Surrogate-model predictions

4H-CSi, In-for-C substitution paired with an O-for-C substitution (In(C)–O(C)) by ML-estimated HSE06 -> binding energy of the complex (energy cost of separating the pair) for neutral defects 2.25 eV
GaN, Hf-for-Ga substitution paired with a P-for-N substitution (Hf(Ga)–P(N)) by estimated HSE06 -> binding energy of the complex (energy cost of separating the pair) for Hf(Ga)^1+ + P(N)^0 → (Hf(Ga)–P(N))^1+ -0.22 eV
monoclinic HfO2, As-for-O substitution paired with an interstitial Fe atom (As(O)–Fe(i)) by ML-estimated HSE06 -> binding energy of the complex (energy cost of separating the pair) for As(O)^3+ + Fe(i)^3+ → (As(O)–Fe(i))^6+ -0.82 eV